Estimated by a model fitted to DFT

When a TbMg(100)/SrTe(100) stack is calculated with ML-r2SCAN+rVV10 (remark: this method failed a lab check: work of separation), the ideal work of separation (W_sep) is 0.9 J m⁻². When P-3m1 Co2AlSi2(0001) on I-42d CuGaSe2(101) is calculated with ML-r2SCAN+rVV10 (remark: this method failed a lab check: work of separation), the ideal work of separation (W_sep) is 1.2 J m⁻². When a Zr5Te4(100)/MoO3(100) stack is calculated with ML-r2SCAN+rVV10 (remark: this method failed a lab check: work of separation), the ideal work of separation (W_sep) is 1.5 J m⁻². When a PdCoO2(0001)/Si2CN4(100) stack is calculated with ML-r2SCAN+rVV10 (remark: this method failed a lab check: work of separation), the ideal work of separation (W_sep) is 2.7 J m⁻². When an Ag2ZnSiO4(010)/tetragonal HfO2(100) stack is calculated with ML-r2SCAN+rVV10, the ideal work of separation (W_sep) is 2 J m⁻². When a TiB2(0001)/Rb2PtS2(001) stack is calculated with ML-r2SCAN+rVV10 (remark: this method failed a lab check: work of separation), the ideal work of separation (W_sep) is 0.7 J m⁻². We ran ML-r2SCAN+rVV10 on a Bi(0001)/BeO(10-10) stack (remark: this method failed a lab check: work of separation) and found that its ideal work of separation (W_sep) is 0.4 J m⁻². When Pnma Ir3Si4(100) on P63/mmc Ru(0001) is calculated with ML-r2SCAN+rVV10, the ideal work of separation (W_sep) is 4.2 J m⁻². When a Zr5Si3(10-10)/perovskite CaSnO3(100) stack is calculated with ML-r2SCAN+rVV10 (remark: this method failed a lab check: work of separation), the ideal work of separation (W_sep) is 3.6 J m⁻². When a Pt3Ge(101)/NbGe2(0001) stack is calculated with ML-r2SCAN+rVV10, the ideal work of separation (W_sep) is 3.4 J m⁻². We ran ML-r2SCAN+rVV10 on P63/mmc Ru(0001) on Pm-3m LuMg(110) and found that its ideal work of separation (W_sep) is 3.9 J m⁻². We ran ML-r2SCAN+rVV10 on the C(111) (diamond structure)–CoAl(110) interface (remark: this method failed its lab check) and found that its separation work is 1.8 J m⁻². We ran ML-r2SCAN+rVV10 on a ZrGe2(010)/RuO2(100) stack and found that its ideal work of separation (W_sep) is 3.9 J m⁻². We ran ML-r2SCAN+rVV10 on a CoSi(110)/TiPtSn(110) stack (remark: this method failed a lab check: work of separation) and found that its ideal work of separation (W_sep) is 3.5 J m⁻². We ran ML-r2SCAN+rVV10 on an YCu5(0001)/K3As(0001) stack (remark: this method failed a lab check: work of separation) and found that its ideal work of separation (W_sep) is 0.7 J m⁻². When a NdTe(100)/Zr3GeO8(001) stack is calculated with ML-r2SCAN+rVV10 (remark: this method failed a lab check: work of separation), the ideal work of separation (W_sep) is 1.5 J m⁻². When a V3Si(110)/NbIr(110) stack is calculated with ML-r2SCAN+rVV10, the ideal work of separation (W_sep) is 5.1 J m⁻². When P63/mmc Ru(10-10) on Fm-3m ThN(100) is calculated with ML-r2SCAN+rVV10, the ideal work of separation (W_sep) is 3.3 J m⁻². We ran ML-r2SCAN+rVV10 on a Mo3Te4(10-11)/LaPd3(111) stack and found that its ideal work of separation (W_sep) is 1.5 J m⁻². When Pm-3m LaPd3(111) on P6/mmm HfB2(0001) is calculated with ML-r2SCAN+rVV10, the ideal work of separation (W_sep) is 4 J m⁻². When a PdCu3(110)/Sb2Te3(0001) stack is calculated with ML-r2SCAN+rVV10 (remark: this method failed a lab check: work of separation), the ideal work of separation (W_sep) is 1.6 J m⁻². When a LaGa2(10-11)/MgAg(111) stack is calculated with ML-r2SCAN+rVV10, the ideal work of separation (W_sep) is 1.9 J m⁻². We ran ML-r2SCAN+rVV10 on a NbAs(001)/Ru(10-10) stack and found that its ideal work of separation (W_sep) is 5.4 J m⁻². We ran ML-r2SCAN+rVV10 on Fm-3m YSb(100) on Fd-3m LaNi2(111) and found that its ideal work of separation (W_sep) is 1.5 J m⁻². When Pnma NiSi(001) on R-3m PdCoO2(01-15) is calculated with ML-r2SCAN+rVV10, the ideal work of separation (W_sep) is 3.4 J m⁻². When Fd-3m Bi2Ir2O7(111) on Fm-3m InTe(111) is calculated with ML-r2SCAN+rVV10, the ideal work of separation (W_sep) is 1.5 J m⁻². When a NdPt2(100)/CuAu3(100) stack is calculated with ML-r2SCAN+rVV10, the ideal work of separation (W_sep) is 3.1 J m⁻². We ran ML-r2SCAN+rVV10 on a VTc(100)/AuSn4(010) stack and found that its ideal work of separation (W_sep) is 3.4 J m⁻². When the VSi-ended V3Si(001) (A15 structure)–Ir(001) interface is calculated with ML-r2SCAN+rVV10 (remark: this method has passed no lab check, and failed one on pairs that react), the separation work is 6.1 J m⁻². When a Fe4N(110)/Hf3Ge2(100) stack is calculated with ML-r2SCAN+rVV10, the ideal work of separation (W_sep) is 4 J m⁻². When a CuSe2(001)/Re(0001) stack is calculated with ML-r2SCAN+rVV10, the ideal work of separation (W_sep) is 3.2 J m⁻². When P63/mmc Mg(0001) on P6222 TaGe2(0001) is calculated with ML-r2SCAN+rVV10, the ideal work of separation (W_sep) is 2 J m⁻².